{"compound": "IrNiMgSb", "space_group": "F-43m, cubic", "method": "ML-DFT-r2SCAN", "logarithmic volume derivative of the magnetic moment": 2.50}
{"compound": "Cr3Ir7", "space_group": "C2/m", "method": "ML-DFT-r2SCAN", "logarithmic volume derivative of the magnetic moment": 2.03}
{"compound": "Co2CeAs2", "space_group": "Pmm2, orthorhombic", "method": "ML-DFT-r2SCAN", "logarithmic volume derivative of the magnetic moment": 1.92}
{"compound": "V3Si2", "space_group": "I4/mmm", "method": "ML-r²SCAN+rVV10", "logarithmic volume derivative of the magnetic moment": 7.89}
{"compound": "Ba2FeGeS6", "space_group": "Cm", "method": "ML-r²SCAN+U", "logarithmic volume derivative of the magnetic moment": 0.16}
{"compound": "CeLiRb2F6", "space_group": "Fm-3m, cubic", "method": "ML-r²SCAN+U", "logarithmic volume derivative of the magnetic moment": -0.03}
{"compound": "Mg3Al4FeN4O4", "space_group": "Amm2", "method": "ML-DFT-r2SCAN", "logarithmic volume derivative of the magnetic moment": 0.13}
{"compound": "Pd2OsMn3S12", "space_group": "F-43m, cubic", "method": "ML-r²SCAN+rVV10", "logarithmic volume derivative of the magnetic moment": 0.84}
{"compound": "Pb2Ni2P2W2O13", "space_group": "C2/c, monoclinic", "method": "ML-DFT-r2SCAN", "logarithmic volume derivative of the magnetic moment": 0.07}
{"compound": "MnNaCs2F6", "space_group": "C2/m, monoclinic", "method": "ML-r²SCAN+U+rVV10", "logarithmic volume derivative of the magnetic moment": 0.04}
{"compound": "C10H14Cl2MnTm2O2", "space_group": "P-1, triclinic", "method": "ML-r²SCAN+rVV10", "remark": "4f moments left out", "logarithmic volume derivative of the magnetic moment": 0.03}
{"compound": "Fe2Nb2MnTi3Hf3", "space_group": "P4/mmm, tetragonal", "method": "ML-DFT-r2SCAN", "logarithmic volume derivative of the magnetic moment": 2.71}
{"compound": "NaCrV2O7", "space_group": "P2/c", "method": "ML-r²SCAN+U", "logarithmic volume derivative of the magnetic moment": 0.08}
{"compound": "AlCu2Si", "space_group": "Pm-3m, cubic", "method": "ML-DFT-r2SCAN", "logarithmic volume derivative of the magnetic moment": 1.63}
{"compound": "CuSr2", "space_group": "I4/mmm, tetragonal", "method": "ML-DFT-r2SCAN", "logarithmic volume derivative of the magnetic moment": -0.14}
{"compound": "Sn8Al8TiLu8Gd", "space_group": "C2/m, monoclinic", "method": "ML-DFT-r2SCAN", "logarithmic volume derivative of the magnetic moment": 0.16}
{"compound": "Ni5Ti4Sc", "space_group": "P4/mmm, tetragonal", "method": "ML-DFT-r2SCAN", "logarithmic volume derivative of the magnetic moment": 3.44}
{"compound": "Al2MnLaSi2Ge", "space_group": "P-3m1, trigonal", "method": "ML-DFT-r2SCAN", "logarithmic volume derivative of the magnetic moment": 1.52}
{"compound": "Zr3Eu5Se12", "space_group": "P4mm, tetragonal", "method": "ML-DFT-r2SCAN", "logarithmic volume derivative of the magnetic moment": 0.04}
{"compound": "CuTiCoY2", "space_group": "Imm2, orthorhombic", "method": "ML-DFT-r2SCAN", "logarithmic volume derivative of the magnetic moment": 5.84}
{"compound": "Ru2Ba5O9Cl2", "space_group": "P6_3/mmc, hexagonal", "method": "ML-DFT-r2SCAN", "logarithmic volume derivative of the magnetic moment": 0.11}
{"compound": "GdIn3As2", "space_group": "C2/m", "method": "ML-DFT-r2SCAN", "logarithmic volume derivative of the magnetic moment": 0.04}
{"compound": "CoCrTa2LaO10", "space_group": "Cmmm, orthorhombic", "method": "ML-r²SCAN+U", "logarithmic volume derivative of the magnetic moment": 0.61}